| Crystal | Symmetry | Method | Wavelength (dip in reflectance) [nm] |
|---|---|---|---|
| WTi2C3 | Pnma, no. 62 | ML-DFT-r2SCAN | 577 |
| La4AsTe2Se | P2/m, no. 10 | ML-r²SCAN+rVV10 | 665 |
| AuIrLa2 | P-3m1, no. 164 | ML-DFT-r2SCAN | 508 |
| PdCrVNb | P4mm, no. 99 | ML-DFT-r2SCAN | 467 |
| MnCa2Sr2Ba6N | Amm2, no. 38 | ML-DFT-r2SCAN | 473 |
| La3Co4Cu7Ge3Pt4 | Pmmn, no. 59 | ML-DFT-r2SCAN | 486 |
| Sc2Zn6Ge3 | P-62m | ML-DFT-r2SCAN | 467 |
| Sc8O3N5 | R-3m, no. 166 | ML-DFT-r2SCAN | 520 |
| Sn3Ag6Cu4Zn2Sr12 | P3m1, no. 156 | ML-DFT-r2SCAN | 511 |
| YIrTi2 | Cmcm | ML-DFT-r2SCAN | 424 |
| Mo2Y3C6 | I4/mmm, no. 139 | ML-DFT-r2SCAN | 503 |
| Ni5AlSc4 | P4/mmm, no. 123 | ML-DFT-r2SCAN | 534 |
| Hf6Si2S | P4/mmm, no. 123 | ML-DFT-r2SCAN | 468 |
| Pd4NiAl2Mg16 | I-42m, no. 121 | ML-DFT-r2SCAN | 608 |
| Sn4Ag3CaSr2 | P-4m2, no. 115 | ML-DFT-r2SCAN | 471 |
| AgMgCaGe3C4 | Pm, no. 6 | ML-DFT-r2SCAN | 549 |
| AuY2 | Pmc21, no. 26 | ML-DFT-r2SCAN | 460 |
| InGaPd2Sr2 | Ibam, no. 72 | ML-DFT-r2SCAN | 419 |
| SnGa2Ag8 | Imm2, no. 44 | ML-DFT-r2SCAN | 550 |
| Ti4NbC3Fe2 | R-3m, no. 166 | ML-DFT-r2SCAN | 489 |
| Ga2Pd4YCa | P-6m2, no. 187 | ML-DFT-r2SCAN | 456 |
| Sn2Ca2Ce | I4/mmm, no. 139 | ML-DFT-r2SCAN | 459 |
| ZrMnPt | Imm2 | ML-DFT-r2SCAN | 471 |
| BiLaCa2C | P4/mmm, no. 123 | ML-r²SCAN+rVV10 | 566 |
| In5RhV4 | P4/mmm, no. 123 | ML-DFT-r2SCAN | 535 |
| Fe7Pd5 | Pmm2, no. 25 | ML-DFT-r2SCAN | 502 |
| GaAu2SnBa | I-4m2, no. 119 | ML-DFT-r2SCAN | 457 |
| AuYSi | P63/mmc, no. 194 | ML-DFT-r2SCAN | 431 |
| Al3Si2 | P43212, no. 96 | ML-DFT-r2SCAN | 581 |
| Sn2FeVSc4Te10 | Immm, no. 71 | ML-r²SCAN+rVV10 | 530 |
| Cu5Zn3TiGe2 | I4/mmm, no. 139 | ML-DFT-r2SCAN | 499 |
| MoAl2Ti4C3 | Pnna, no. 52 | ML-DFT-r2SCAN | 510 |